Surrogate-model predictions for materials that may not exist (not simulated directly):

When a (0001)-oriented surface of GaTi₄N₃ (space group No. 194) is calculated with ML-DFT-r2SCAN, the adsorption energy of O by r2SCAN is -3.47 eV.